Learned estimates of DFT results for possibly hypothetical materials

ML-r2SCAN+rVV10 with HSE06 band edges gives monolayer Sb2Te3 on TaSe2 (remark: this method failed a lab check) an electron barrier of 0.56 eV.
ML-DFT (r2SCAN) gives orthorhombic Mg<sub>2</sub>BN<sub>2</sub>Cl (space group #61) a mean electron effective mass of 0.41 m_e.
ML-r2SCAN+rVV10 predicts that Tl2ICl (space group C222) has a mean electron effective mass of 0.43 m_e.
ML-HSE06 + spin-orbit coupling predicts that the Ge<sub>0.78125</sub>Si<sub>0.21875</sub>/Al<sub>0.5625</sub>Ga<sub>0.4375</sub>As<sub>0.6875</sub>P<sub>0.3125</sub> heterojunction, pseudomorphic on GaP(001) (remark: this method failed a lab check) has an electron barrier from the first layer into the second of -0.05 eV.
ML-r2SCAN+rVV10 gives I-43m Ca4Al6O13(100) on F-43m BP(100), fit 2 (remark: this method failed a lab check) a work of separation of 1.28 J/m².
ML-DFT (r2SCAN) predicts that CaMg2WO6 (space group R3) (remark: without LO-TO splitting) has a highest zone-center phonon frequency of 815 cm-1.
ML-DFT (r2SCAN) gives the hexagonal WFe<sub>2</sub>(11-20) surface (space group #194) an adsorption energy of F by r2SCAN of -1.75 eV.
ML-hybrid DFT (HSE06) gives rhombohedral Ti<sub>2</sub>FeNiSb<sub>2</sub> (space group #160) an electronic permittivity of 18.6.
ML-DFT (r2SCAN) gives monoclinic Fe<sub>2</sub>Zn<sub>6</sub>Rh (space group #12) a bulk modulus of 128 GPa.
ML-r2SCAN+U gives tetragonal Li<sub>5</sub>MnPt<sub>2</sub>Pb<sub>2</sub>O<sub>10</sub> (space group #82) a mean electron effective mass of 2.65 m_e.
ML-DFT (r2SCAN) gives orthorhombic HfZr<sub>3</sub>Ga<sub>2</sub> (space group #26) a formation energy of -0.46 eV/atom.
ML-hybrid DFT (HSE06) predicts that the point defect Lu<sub>i</sub> in rhombohedral Lu<sub>3</sub>InO<sub>6</sub> (space group #148) (remark: further charges may be stable) has a transition level above valence band (0/-1) of 4.55 eV.
ML-r2SCAN+rVV10 predicts that a V<sub>2</sub>C(110)/ZnAs<sub>2</sub>(100) junction (remark: this method failed a lab check) has a work of separation of 3.23 J/m².
ML-DFT (r2SCAN) gives the (113) surface of Y2PdCuAl4 (space group Amm2) a work function of 3.91 eV.
ML-DFT (r2SCAN) gives the monoclinic Ca<sub>6</sub>Al<sub>3</sub>Ga<sub>3</sub>Ru<sub>2</sub>(110) surface (space group #12) a work function of 2.69 eV.
an ML model of a learned potential predicts that melt-quenched amorphous Y<sub>17.5</sub>Ta<sub>11.9</sub>La<sub>7.8</sub>O<sub>52.7</sub>N<sub>10</sub> has a density of 6.09 g/cm³.